Estimates, from a fitted model

For each compound: ML-estimated lowest direct gap [eV]; ML-estimated formation energy [eV/atom]; ML-estimated Youngs modulus [gigapascals]
TlCoSe$_2$ | 0.59 -0.36 54
DyCuCdSe$_3$ | 1.99 -1.2 58
Sn0.91In0.09S | 1.28 -0.49 45.4
EuNaReTiO$_7$ | 1.56 -2.7 167
Ba$_3$SrC$_2$ | 0.86 -0.06 27.9
NbPbO3 | 2.43 -2.2 140
HN$_{0.68}$O$_{0.12}$ | 5.76 -0.12 18.5
Sn$_3$Se$_7$Br$_7$ | 2.12 -0.50 21.2
MoWO4 | 1.28 -2.1 277
ScAuBrF9 | 4.02 -2.0 23.5
AlPSO6 | 7.71 -2.3 82
NbVRu3Se6S5 | 0.98 -0.69 79
GaP$_{0.91}$Bi$_{0.09}$ [F$\bar{4}$3m, #216] | 1.79 -0.46 121
Ta$_{0.4}$Hf$_{0.6}$P$_{0.5}$S$_{1.5}$ | 0.84 -1.4 96
P3IrC3 | 2.73 0.24 90
SrCa5Te6 | 3.52 -1.9 61
Ba$_2$Ge$_{0.8}$Si$_{0.2}$ | 0.35 -0.52 29.7
HfIrSb | 1.90 -1.0 196
Sb$_{1.93}$Cr$_{0.07}$Se$_3$ | 1.00 -0.26 35.1
Cr$_2$O$_5$ [I4/m, #87] | 1.62 -1.7 43.5
Nb3Br7 | 0.78 -1.1 39.3
TaAg3Se4 [P-43m] | 2.62 -0.45 25.3
Ni$_3$Li$_2$Nb$_3$HO$_{12}$ | 3.19 -2.2 164
GaP$_{0.94}$Sb$_{0.06}$ | 2.16 -0.48 130